Machine-learning estimates, not calculations

| crystal | symmetry | system | functional | remark | result |
|---|---|---|---|---|---|
| Sc2O3 | Ia-3 | Ta migration by the interstitial mechanism, bixbyite, charge +3 | ML-HSE | - | migration barrier 2.35 eV |
| theta-aluminum(III) oxide | C2/m, #12 | tantalum-on-aluminum substitution next to the iron interstitial | ML-estimated HSE | shallow levels aren't counted | transition level above valence band (+5/+4) 0.04 eV |
| alpha-quartz SiO2 | P3221 | As on Si's site next to interstitial K | ML-HSE | - | binding energy (positive if they attract) (As_Si(+1) + K_i(+1) → As_Si–K_i(+2)) -1.13 eV |
| diamond cubic elemental silicon | - | sulfur at a substitutional site next to the sodium interstitial | surrogate HSE | - | binding energy (positive if they attract) (Fermi level at the valence band's top) -0.68 eV |
| zinc-blende gallium(III) antimonide | F-43m, #216 | yttrium-on-gallium substitution next to a vacant gallium site | surrogate HSE | - | binding energy (positive if they attract) (Y_Ga(0) + v_Ga(-2) → Y_Ga–v_Ga(-2)) 0.3 eV |
| hafnium(IV) oxide | Pca2₁, #29 | iodine-on-oxygen substitution next to a zirconium-on-hafnium substitution | surrogate HSE | - | binding energy (positive if they attract) (Fermi level at mid-gap) 0.08 eV |
| h-boron nitride | - | aluminum-on-boron substitution next to a copper-on-boron substitution | surrogate HSE | - | binding energy (positive if they attract) (Fermi level at the conduction band's bottom) -0.46 eV |
| beta-trisilicon tetranitride | - | boron-on-silicon substitution next to the lithium interstitial | ML-predicted HSE | - | binding energy (positive if they attract) (B_Si(-1) + Li_i(-1) → B_Si–Li_i(-2)) -0.12 eV |
| zinc-blende CdTe | F-43m | C on Te's site next to F on Te's site | ML-predicted HSE | shallow levels aren't counted | transition level above valence band (+1/-1) 0.31 eV |
| sphalerite (zinc monosulfide) | - | tin-on-zinc substitution next to a tungsten-on-zinc substitution | estimated HSE | - | binding energy (positive if they attract) (Sn_Zn(0) + W_Zn(+1) → Sn_Zn–W_Zn(+1)) 0.45 eV |
| HfSiO4 | I41/amd | N migration by the interstitial mechanism, zircon-type, charge -1 | estimated r²SCAN | - | migration barrier 1.27 eV |
| 4H-carborundum | - | chlorine-on-carbon substitution next to interstitial silicon | surrogate HSE | - | binding energy (positive if they attract) (Cl_C(+2) + Si_i(+1) → Cl_C–Si_i(+3)) -0.21 eV |
| sphalerite zinc telluride | - | antimony-on-zinc substitution next to the hydrogen interstitial | surrogate HSE | shallow levels aren't counted | transition level above valence band (0/-2) 1.76 eV |
| zincite (zinc monoxide) | - | hydrogen interstitial next to the lithium interstitial | estimated HSE | - | binding energy (positive if they attract) (H_i(+1) + Li_i(+1) → H_i–Li_i(+2)) -0.34 eV |
| CaF2 | Fm-3m | Si on F's site next to interstitial vanadium (V, which isn't a vacancy) | ML-estimated HSE | - | binding energy (positive if they attract) (between neutral defects) 5.24 eV |
| ordered In₀.₅Ga₀.₅As | P-4m2, #115 | interstitial ruthenium diffusion, ordered zinc-blende, +1 charge state | estimated r²SCAN | - | migration barrier 0.63 eV |
| β-gallium sesquioxide | C2/m, #12 | interstitial gallium next to the sodium interstitial | ML-HSE | shallow levels aren't counted | transition level below conduction band (+4/+2) 0.96 eV |
| cubic diamond (carbon) | - | fluorine at a substitutional site next to the nitrogen interstitial | surrogate HSE | shallow levels aren't counted | transition level above valence band (0/-1) 4 eV |
| beryllium monoxide | P6₃mc, #186 | Va_Be-mediated Y_Be diffusion, wurtzite, -1 charge state | ML-predicted r²SCAN | - | migration barrier 3.12 eV |
| ordered Hf₀.₅Zr₀.₅O₂ | Pc, #7 | barium-on-zirconium substitution next to a lanthanum-on-hafnium substitution, an ordered alloy | ML-estimated HSE | shallow levels aren't counted | transition level above valence band (+2/+1) 0.55 eV |
| baddeleyite (zirconium(IV) oxide) | - | niobium-on-zirconium substitution next to oxygen on the zirconium site | ML-predicted HSE | shallow levels aren't counted | transition level above valence band (-2/-3) 4.08 eV |
| zinc-blende ZnSe | F-43m, #216 | magnesium-on-zinc substitution next to a nitrogen-on-selenium substitution | ML-estimated HSE | - | binding energy (positive if they attract) (Mg_Zn(0) + N_Se(-1) → Mg_Zn–N_Se(-1)) 0.4 eV |
| germanium-I | - | silicon at a substitutional site next to the chromium interstitial | ML-estimated HSE | - | binding energy (positive if they attract) (Si_Ge(0) + Cr_i(+1) → Si_Ge–Cr_i(+1)) 0.09 eV |
| bixbyite diindium trioxide | - | calcium-on-indium substitution next to the chromium interstitial | ML-estimated HSE | shallow levels aren't counted | transition level above valence band (+2/+1) 1.81 eV |
| 2H-tungsten(IV) selenide | - | rhenium-on-tungsten substitution next to the sodium interstitial | surrogate HSE | - | binding energy (positive if they attract) (Re_W(-1) + Na_i(+1) → Re_W–Na_i(0)) 0.4 eV |
| cubic gallium monoarsenide | - | tungsten-on-gallium substitution next to the carbon interstitial | ML-estimated HSE | - | binding energy (positive if they attract) (W_Ga(+1) + C_i(0) → W_Ga–C_i(+1)) 1.01 eV |
| wurtzite gallium mononitride | P6₃mc, #186 | sulfur-on-nitrogen substitution next to a vacant nitrogen site | ML-HSE | shallow levels aren't counted | transition level above valence band (+1/0) 2.57 eV |
| rhombohedral lanthanum aluminium oxide | R-3c, #167 | beryllium-on-aluminum substitution next to interstitial lanthanum | ML-estimated HSE | shallow levels aren't counted | transition level below conduction band (+3/+2) 5.18 eV |
| hexagonal lanthanum sesquioxide | - | potassium interstitial next to interstitial oxygen | ML-HSE | - | binding energy (positive if they attract) (Fermi level at the conduction band's bottom) 0.42 eV |
| zirconium(IV) silicate | I4₁/amd, #141 | interstitial tellurium diffusion, zircon-type, +4 charge state | ML-r²SCAN | - | migration barrier 1.79 eV |
| indium gallium zinc oxide | P2/m, #10 | potassium-on-gallium substitution next to a rhenium-on-gallium substitution, an ordered alloy | estimated HSE | shallow levels aren't counted | transition level above valence band (+2/+1) 1.79 eV |
| rutile GeO2 | P42/mnm | B on Ge's site next to interstitial F | ML-HSE | shallow levels aren't counted | transition level above valence band (-1/-2) 2.12 eV |